Within ML-HSE06, the Cd_S defect in BeCd3S4 (space group P-43m, No. 215) (remark: further charges may be stable) is found to have an ε(+/0) − E_v of 2.10 eV.
The (101) facet of Sr6Ga8SnO19 (space group Imma, No. 74) was studied in ML-r2SCAN, where its ionisation energy equals 4.49 eV.
Within an ML model of a dielectric-dependent hybrid+SOC, a SrGeO3/SrxPb1−xHfO3 (x = 0.5) heterostructure (substrate: SrSn0.5Ti0.5O3(001)) (remark: this method failed a lab check) is found to have an E_v(first layer) - E_v(second layer) of -0.77 eV.
Mg3Rh2Cd3 (space group P-62m, No. 189) was studied in ML-r2SCAN, where its bare plasma frequency ω_pl equals 5.33 eV.
an Ir(001) coating on ilmenite-structured MgTiO3(0001) was studied in ML-r²SCAN+rVV10 with HSE06 band edges, where its electron barrier height equals 2.65 eV.
Within ML-r2SCAN, the (001) facet of Sr2Si (distrontium silicide) (space group Pnma, No. 62) is found to have an E_ads of NH2 (r2SCAN) of -1.01 eV.
Ge5Te3 (space group R-3m) was studied in ML-r²SCAN+rVV10, where its estimated E_g equals 0.00 eV.
The (10-2) facet of CeSb3Se6 (space group P21/m, No. 11) was studied in an ML model of the study of adsorption in HSE06+D4 (starting from r²SCAN+rVV10's structures), where its ΔE_ads of S (HSE06-D4) equals 0.33 eV.
amorphous Si44Ti26K21Al9 oxide was studied in ML-r²SCAN with HSE06's shift (remark: a learned potential made the glass; this method failed a lab check), where its estimated Tauc optical gap equals 4.66 eV.
Hf2Ta3VNi37Sn9 (space group P4/mmm, No. 123) was studied in ML-r2SCAN, where its shear modulus equals 88 GPa.
Within an ML model of a dielectric-dependent hybrid+SOC, a LaGaO3/LaxY1−xScO3 (x = 0.5) heterostructure (substrate: K0.5Ag0.5TaO3(001)) (remark: this method failed a lab check) is found to have an E_c(second layer) - E_c(first layer) of 0.78 eV.
NaTaO3/KNbO3 on NdScO3(001) was studied in an ML model of a dielectric-dependent hybrid+SOC (remark: this method failed a lab check), where its E_c(second layer) - E_c(first layer) equals -0.97 eV.
Within ML-r²SCAN+rVV10, amorphous 96SiO2–4ZrO2 (mol%) (remark: a learned potential made the glass) is found to have a mass per unit volume of 2.30 g/cm³.
Within ML-G0W0 with spin-orbit coupling, BaSr2HgAs4Pt2O12 (space group Pnma, No. 62) is found to have an estimated E_g of 3.46 eV.
Interstitial H in AgZnInSe3 (space group Cm) was studied in ML-r²SCAN+rVV10 with HSE06 band edges (remark: further charges may be stable), where its ε(+/0) − E_v equals 0.92 eV.
Rh in Cu at 800 K was studied in ML-r2SCAN, where its free energy of solute segregation to grain boundaries equals -0.13 eV.
Within ML-r2SCAN, NaSeCN (space group I4/mmm, No. 139) is found to have a shear modulus of 9.6 GPa.
Zn0.125Cd0.1875Mg0.6875S/GaAs0.9375P0.0625 on ZnSe(110) was studied in ML-HSE06+SOC (remark: this method failed a lab check), where its E_c(second layer) - E_c(first layer) equals -0.16 eV.
The (101) facet of TeSe4S2Br2 (space group P4mm, No. 99) was studied in ML-r²SCAN+rVV10, where its surface energy σ equals 0.19 J/m^2.
Within ML-r²SCAN+rVV10, Na2MnHf2Se6 (space group C2/m, No. 12) is found to have a valence-band hole effective mass of 2.70 m0.
Within ML-r2SCAN, the (102) facet of ZnHf2Al2 (space group I4/mmm, No. 139) is found to have an E_vac − E_F of 4.14 eV.
a-Sb14Ge11Ag4Se71 was studied in ML-r²SCAN+rVV10 (remark: a learned potential made the glass), where its E equals 17.6 GPa.
Within ML-r2SCAN, CsTa(AsO4)2 (space group Pm-3n) is found to have an effective mass of electrons of 0.74 m0.
Within ML-r2SCAN, Sc2InRu5Sn2 (space group P4/mbm) is found to have an estimated E_g of 0.00 eV.
amorphous 57B2O3–43P2O5 (mol%) was studied in ML-r²SCAN with HSE06's shift (remark: a learned potential made the glass; this method failed a lab check), where its estimated Tauc optical gap equals 7.63 eV.
Within ML-r²SCAN with hybrid band edges, amorphous Ga0.7Zr0.3O1.65 on GaN (remark: a learned potential made the glass; this method failed a lab check) is found to have a CBO (insulator minus the semiconductor) of 0.91 eV.
Ba2MgO2Te (space group P4/mmm, No. 123) was studied in ML-HSE06, where its estimated E_g equals 1.80 eV.
orthorhombic BiGaO3(100) deposited on trigonal SiO2(10-10), fit 2 was studied in ML-r²SCAN+rVV10 (remark: this method failed a lab check), where its work of separation W_sep equals 2.87 J/m^2.
Within ML-r2SCAN, the (021) facet of Ac6V3As3Se4 (space group Pmm2, No. 25) is found to have an E_vac − E_F of 2.91 eV.
cubic TaRuSb(100) deposited on cubic HoS(100) was studied in ML-r²SCAN+rVV10 (remark: this method failed a lab check), where its work of separation W_sep equals 1.93 J/m^2.
LiBiBr4 (space group C2/c, No. 15) was studied in ML-r²SCAN+rVV10, where its valence-band hole effective mass equals 2.22 m0.
Within ML-r2SCAN, La2IrZnIn (space group P21/m, No. 11) is found to have a bare plasma frequency ω_pl of 2.74 eV.